monoclinic HfU3Tl2S8 (P21/m)
functional: ML-DFT (r2SCAN)
predicted band gap: 0.1 eV